an ML model of the study of adsorption in HSE06+D4 (starting from r2SCAN's structures) predicts that a (110)-oriented Ta₅Zn₉Ni₃₉Ru surface in F-43m has an adsorption energy of F by HSE06+D4 of -1.7 eV. an ML model of the study of adsorption in HSE06 (starting from r2SCAN's structures) gives the (001) surface of Si7Sn2Pb2O20 in Immm an adsorption energy of OH by HSE06 of 1.7 eV. ML-BEEF-vdW, on RPBE's structures predicts that a (101)-oriented SbBe₂Ga₄ surface in I4/mmm has an adsorption energy of H by BEEF-vdW of 0.1 eV. ML-RPBE predicts that a (110)-oriented IrCu surface in Pm-3m has an adsorption energy of CH3 by RPBE of 0.7 eV. an ML model of the study of adsorption in HSE06 (starting from r2SCAN's structures) predicts that a (0001)-oriented La₃Pt₈Sb surface in R3m has an adsorption energy of Cl by HSE06 of -1.7 eV. an ML model of the study of adsorption in HSE06+D4 (starting from r2SCAN+rVV10's structures) gives a (110)-oriented Ni₃Fe surface in Pnma an adsorption energy of CO by HSE06+D4 of -2.0 eV. ML-RPBE predicts that a (01-15)-oriented PuNi₁₂B₆ surface in R-3m has an adsorption energy of CO by RPBE of -1.5 eV. ML-RPBE gives the (100) surface of Mg3Al2Ge3As8 in I-43m an adsorption energy of H by RPBE of 0.0 eV. ML-RPBE predicts that the (103) surface of HoFe2Si2 in I4/mmm has an adsorption energy of OH by RPBE of -1.0 eV. ML-RPBE gives a (110)-oriented La₅RhGa₂ surface in Fmmm an adsorption energy of CO by RPBE of -1.8 eV. ML-r²SCAN predicts that a (132)-oriented Zr₃SiO surface in Cmcm has an adsorption energy of F by r2SCAN of -3.1 eV. ML-RPBE gives the (001) surface of BaCu6As2 in P4/mmm an adsorption energy of CO by RPBE of -0.3 eV. ML-RPBE predicts that a (100)-oriented K₂MgSnS₄ surface in I-4 has an adsorption energy of Cl by RPBE of -0.1 eV. an ML model of the study of adsorption in HSE06+D4 (starting from r2SCAN's structures) gives a (103)-oriented Ti₂WRh surface in P4/mmm an adsorption energy of N by HSE06+D4 of -3.0 eV. ML-r²SCAN gives the (100) surface of SiGe in F-43m an adsorption energy of H by r2SCAN of -0.6 eV. ML-RPBE predicts that the (170) surface of Ca6MgZn5 in Cmmm has an adsorption energy of OH by RPBE of -1.8 eV. ML-RPBE gives the (111) surface of Ta2Ti4Zn4Pd in Pmmm an adsorption energy of OH by RPBE of -1.9 eV. ML-RPBE gives a (10-10) slab of molybdenum monoarsenide (MoAs) in P-6m2 an adsorption energy of C by RPBE of 2.4 eV. ML-RPBE predicts that a (010)-oriented Fe₃Mn₃Si₂ surface in P-1 has an adsorption energy of H by RPBE of -0.6 eV. an ML model of the study of adsorption in HSE06 (starting from r2SCAN's structures) predicts that a (01-12)-oriented Sc₅Zr₃Sb₈ surface in R-3m has an adsorption energy of O by HSE06 of -0.8 eV. ML-r²SCAN gives a (103)-oriented HoNi₂Cu₂ surface in I4/mmm an adsorption energy of O by r2SCAN of -1.5 eV. an ML model of the study of adsorption in HSE06 (starting from r2SCAN's structures) gives a (001)-oriented Cr₂InSi₃ surface in P4mm an adsorption energy of H by HSE06 of -0.2 eV. an ML model of the study of adsorption in HSE06+D4 (starting from r2SCAN's structures) gives a (221)-oriented PdPt₅Au₂ surface in Cmmm an adsorption energy of O by HSE06+D4 of 1.3 eV. an ML model of the study of adsorption in HSE06+D4 (starting from r2SCAN's structures) predicts that a (10-14)-oriented La₂PN surface in R-3m has an adsorption energy of NH3 by HSE06+D4 of -0.7 eV. ML-r²SCAN predicts that the (10-10) surface of CoCuBi2 in P-3m1 has an adsorption energy of H by r2SCAN of -0.2 eV. ML-RPBE gives a (01-18)-oriented Ta₂V₃W surface in R-3m an adsorption energy of OOH by RPBE of 1.5 eV. ML-RPBE gives a (10-14)-oriented HfTiN₂ surface in R-3m an adsorption energy of H by RPBE of -0.2 eV. ML-r²SCAN gives a (10-10) slab of scandium monotelluride (ScTe) in P6₃/mmc an adsorption energy of N by r2SCAN of -1.7 eV. ML-RPBE gives a (01-18)-oriented Ge₃As₂Te₃ surface in R3m an adsorption energy of O by RPBE of 0.7 eV. ML-RPBE gives the (110) surface of FeIn2 in P4/mmm an adsorption energy of O by RPBE of -0.1 eV. ML-RPBE predicts that a (01-12)-oriented Ca₂LaAg₉ surface in R-3m has an adsorption energy of OH by RPBE of -1.7 eV. ML-RPBE gives a (102)-oriented Ga₄As₃Sb surface in I-42m an adsorption energy of C by RPBE of 4.3 eV.